Q: What does ML-r2SCAN+rVV10 give for monoclinic C15H10F5NO [Cc]?
A: The CBM effective mass is 6 m₀.

Q: What does ML-DFT (r2SCAN) give for monoclinic Cl6F6HgIr2La [C2]?
A: The CBM effective mass is 21 m₀.

Task: estimate the ML-r2SCAN+U result for rhombohedral FeO6RbSe2 [R-3].
Answer: CBM effective mass 13 m₀

Q: What does ML-r2SCAN+rVV10 give for cubic AuBaBiCa [F-43m]?
A: The CBM effective mass is 0.17 m₀.

Task: estimate the ML-r2SCAN+rVV10 result for TlC6OF5 [P-1].
Answer: CBM effective mass 2.2 m₀

Task: estimate the ML-DFT (r2SCAN) result for Sr3Bi4B8O21 [Amm2].
Answer: CBM effective mass 0.9 m₀

Task: estimate the ML-DFT (r2SCAN) result for tetragonal Co2FeGeMnS6 [I-4].
Answer: CBM effective mass 2.1 m₀

Task: estimate the ML-DFT (r2SCAN) result for tetragonal F8KRe [P4/nmm].
Answer: CBM effective mass 15 m₀

Task: estimate the ML-DFT (r2SCAN) result for cubic ordered Ga0.25In0.75P [P-43m].
Answer: CBM effective mass 0.09 m₀

Task: estimate the ML-r2SCAN+rVV10 result for C16H8AgClF3NO [P-1].
Answer: CBM effective mass 6 m₀

Q: What does ML-DFT (r2SCAN) give for trigonal FNOSc2 [P-3]?
A: The CBM effective mass is 1.8 m₀.

Task: estimate the ML-DFT (r2SCAN) result for orthorhombic ClCuLaO7Ta2 [Pbam].
Answer: CBM effective mass 3 m₀

Q: What does ML-r2SCAN+U give for trigonal Ca2Co5F20K2 [P3m1]?
A: The CBM effective mass is 23 m₀.

Task: estimate the ML-DFT (r2SCAN) result for triclinic Ca4Cu2Er2O11Si [P-1].
Answer: CBM effective mass 6 m₀

Task: estimate the ML-r2SCAN+rVV10 result for monoclinic Cl3F9Hf2Sr2 [C2/c].
Answer: CBM effective mass 8 m₀

Q: What does ML-DFT (r2SCAN) give for tetragonal BSbSi2 [I-42d]?
A: The CBM effective mass is 0.3 m₀.

Q: What does ML-r2SCAN+rVV10 give for tetragonal F9O5PbReTa2 [I-4m2]?
A: The CBM effective mass is 10 m₀.

Task: estimate the ML-DFT (r2SCAN) result for orthorhombic AgF5Te [Pca21].
Answer: CBM effective mass 1.3 m₀

Task: estimate the ML-DFT (r2SCAN) result for monoclinic BiSe3Y [P21/m].
Answer: CBM effective mass 0.6 m₀

Q: What does ML-r2SCAN+rVV10 give for SrCaZnHgF8 [P-1]?
A: The CBM effective mass is 0.7 m₀.

Task: estimate the ML-DFT (r2SCAN) result for Eu(OH)Cl [P-3m1].
Answer: CBM effective mass 0.5 m₀

Q: What does ML-r2SCAN+rVV10 give for monoclinic HIORb2 [P2/c]?
A: The CBM effective mass is 0.4 m₀.

Q: What does ML-DFT (r2SCAN) give for orthorhombic BaCdMgTe3 [Cmcm]?
A: The CBM effective mass is 0.4 m₀.

Task: estimate the ML-DFT (r2SCAN) result for CsNa2P11 [P42/mbc].
Answer: CBM effective mass 1.4 m₀